ML-r2SCAN predicts that barium lanthanum molybdenum oxide (Ba3La2MoO9) (P-3m1, No. 164) has a high-frequency edge of the phonon DOS of 805 cm^-1. ML-r2SCAN+rVV10 predicts that Ni4P3Se11 (P21/c, No. 14) has a high-frequency edge of the phonon DOS of 492 cm^-1. ML-r2SCAN predicts that the V-Rh compound VRh3 (Pm-3m, No. 221) has a high-frequency edge of the phonon DOS of 275 cm^-1. ML-r2SCAN+rVV10 predicts that thallium titanium selenide (Tl2TiSe3) (P21/m, No. 11) has a high-frequency edge of the phonon DOS of 319 cm^-1. ML-r2SCAN+U+rVV10 predicts that francium cerium bromide (Fr3Ce2Br9) (P63/mmc, No. 194) has a high-frequency edge of the phonon DOS of 197 cm^-1. ML-r2SCAN predicts that LaNO4 (P6222, No. 180) has a high-frequency edge of the phonon DOS of 1453 cm^-1. ML-r2SCAN predicts that BaZnOS (Cmc21, No. 36) has a high-frequency edge of the phonon DOS of 596 cm^-1. ML-r2SCAN predicts that alpha-ZrW2O8 has a high-frequency edge of the phonon DOS of 1086 cm^-1.